Approximate values from a learned model for known or invented materials (not simulated directly)

[ML-r2SCAN+D3] amorphous Ga21Se69S10 (remark: a learned potential made the glass): form. energy = -0.2 eV/atom
[ML-HSE06 with spin–orbit coupling] GaAs/Si₀.₉₆₈₇₅Ge₀.₀₃₁₂₅ on a (001) MgS substrate (remark: this method failed a lab check): electron barrier from GaAs into Si₀.₉₆₈₇₅Ge₀.₀₃₁₂₅ = -0.5 eV